{"formula": "ScCo6P4", "sg": "P-6m2", "case": "(20-21) surface", "xc": "an ML model of the study of adsorption in HSE06 (starting from r2SCAN's structures)", "adsorption energy E_ads of CO calculated with the HSE06 hybrid functional [eV]": -2.51}
{"formula": "FeSi", "sg": "P4/mmm", "case": "(100) surface", "xc": "ML-r2SCAN", "r²SCAN adsorption energy of N [eV]": -0.22}
{"formula": "Ru3Al7", "sg": "C2/m", "case": "(510) surface", "xc": "ML-r2SCAN", "ΔE_NH3* (r2SCAN) [eV]": -1.01}
{"formula": "TaVGe2(201) surface", "sg": "Pbam", "xc": "ML-RPBE", "*CO adsorption energy ΔE from RPBE [eV]": -1.60}
{"formula": "MnPt4Cu3(107) surface", "sg": "I4/mmm", "xc": "ML-BEEF-vdW, on RPBE's structures", "OH adsorption energy (BEEF-vdW) [eV]": -0.01}
{"formula": "IrAu2Zn6(100) surface", "sg": "C2/m", "xc": "an ML model of the study of adsorption in HSE06 (starting from r2SCAN's structures)", "DFT-HSE06 adsorption energy of atomic oxygen [eV]": 0.85}
{"formula": "lanthanum dimolybdate(100) surface", "sg": "P-1", "xc": "an ML model of the study of adsorption in HSE06 (starting from r2SCAN's structures)", "adsorption energy E_ads of OH calculated with the HSE06 hybrid functional [eV]": 2.27}
{"formula": "Mg3IrIn3(20-21) surface", "sg": "P6_3/mmc", "xc": "ML-RPBE", "*CH3 adsorption energy ΔE from RPBE [eV]": 0.72}
{"formula": "Rh3In(111) surface", "sg": "Pm-3m", "xc": "ML-RPBE", "energy of oxygen adsorption with the revised Perdew–Burke–Ernzerhof (RPBE) functional [eV]": 0.70}
{"formula": "molybdenum monophosphide(101) surface", "sg": "Pnma", "xc": "ML-RPBE", "energy of oxygen adsorption with the revised Perdew–Burke–Ernzerhof (RPBE) functional [eV]": -0.44}
{"formula": "Sc6RuP2(11-21) surface", "sg": "P-62m", "xc": "ML-r2SCAN", "r²SCAN adsorption energy of H [eV]": -1.34}
{"formula": "BaYbAgS3(10-1) surface", "sg": "C2/m", "xc": "ML-r2SCAN", "r²SCAN adsorption energy of F [eV]": -0.11}
{"formula": "CuRh3(0001) surface", "sg": "P6_3/mmc", "xc": "an ML model of the study of adsorption in HSE06 (starting from r2SCAN's structures)", "DFT-HSE06 adsorption energy of atomic hydrogen [eV]": -0.71}
{"formula": "SrRu2Ga3(190) surface", "sg": "Cmcm", "xc": "an ML model of the study of adsorption in HSE06 (starting from r2SCAN's structures)", "DFT-HSE06 adsorption energy of atomic hydrogen [eV]": -0.83}
{"formula": "Pd6Zr3Sb(100) surface", "sg": "C2", "xc": "ML-RPBE", "energy of nitrogen adsorption with the revised Perdew–Burke–Ernzerhof (RPBE) functional [eV]": -0.64}
{"formula": "CaCu2ZrO4", "sg": "F-43m", "case": "(110) surface", "xc": "ML-RPBE", "energy of oxygen adsorption with the revised Perdew–Burke–Ernzerhof (RPBE) functional [eV]": 1.28}
{"formula": "Gd2GeO5(100) surface", "sg": "P2_1/c", "xc": "an ML model of the study of adsorption in HSE06 (starting from r2SCAN's structures)", "adsorption energy E_ads of OH calculated with the HSE06 hybrid functional [eV]": 2.09}
{"formula": "Bi2GeO5(100) surface", "sg": "P2_1/c", "xc": "an ML model of the study of adsorption in HSE06 (starting from r2SCAN's structures)", "adsorption energy E_ads of OH calculated with the HSE06 hybrid functional [eV]": 2.26}
{"formula": "BaAgSi(101) surface", "sg": "Pnma", "xc": "an ML model of the study of adsorption in HSE06 (starting from r2SCAN's structures)", "DFT-HSE06 adsorption energy of atomic hydrogen [eV]": -0.51}
{"formula": "V5Cr2(112) surface", "sg": "C2/m", "xc": "ML-r2SCAN", "r²SCAN adsorption energy of Cl [eV]": -2.53}
{"formula": "RaAlSi3P3(100) surface", "sg": "P4_2mc", "xc": "an ML model of the study of adsorption in HSE06 (starting from r2SCAN's structures)", "adsorption energy E_ads of OH calculated with the HSE06 hybrid functional [eV]": -1.47}
{"formula": "Sr3ZnAl3(001) surface", "sg": "C2/m", "xc": "ML-RPBE", "energy of hydrogen adsorption with the revised Perdew–Burke–Ernzerhof (RPBE) functional [eV]": -0.43}
{"formula": "HfZr7Ti16Rh8(107) surface", "sg": "I4mm", "xc": "ML-r2SCAN", "r²SCAN adsorption energy of H [eV]": -1.29}
{"formula": "Nb3Cr9W4(0001) surface", "sg": "P-6m2", "xc": "ML-RPBE", "energy of hydrogen adsorption with the revised Perdew–Burke–Ernzerhof (RPBE) functional [eV]": -0.82}
{"formula": "Eu4Pd2HfO8(001) surface", "sg": "I-4m2", "xc": "ML-RPBE", "energy of chlorine adsorption with the revised Perdew–Burke–Ernzerhof (RPBE) functional [eV]": -0.82}
{"formula": "ZrTi2Pt9(0001) surface", "sg": "R-3m", "xc": "ML-r2SCAN", "ΔE_CO* (r2SCAN) [eV]": -1.64}
{"formula": "Sr2Ta4Ga13SiPd4(011) surface", "sg": "Pmmm", "xc": "an ML model of the study of adsorption in HSE06 (starting from r2SCAN's structures)", "adsorption energy E_ads of OH calculated with the HSE06 hybrid functional [eV]": -1.35}
{"formula": "Ho2Sc2S5(11-1) surface", "sg": "C2/m", "xc": "ML-r2SCAN", "ΔE_H2O* (r2SCAN) [eV]": -1.08}
{"formula": "Pt3Cu2Ga(010) surface", "sg": "Cmmm", "xc": "ML-RPBE", "*CH3 adsorption energy ΔE from RPBE [eV]": 0.84}
{"formula": "YZr5In6(105) surface", "sg": "Immm", "xc": "ML-RPBE", "*OH adsorption energy ΔE from RPBE [eV]": -1.67}
{"formula": "Sc2MgSnN(101) surface", "sg": "P4/mmm", "xc": "ML-RPBE", "energy of carbon adsorption with the revised Perdew–Burke–Ernzerhof (RPBE) functional [eV]": 2.08}
{"formula": "Ni5Au2C3", "sg": "R-3m", "case": "(0001) surface", "xc": "ML-RPBE", "energy of hydrogen adsorption with the revised Perdew–Burke–Ernzerhof (RPBE) functional [eV]": 0.00}